Estimated by a model fitted to DFT

We ran estimated r2SCAN+rVV10 on Pm-3m NbIr3(100) on R-3m As(0001) and found that its work of separation is 2.9 J m-2.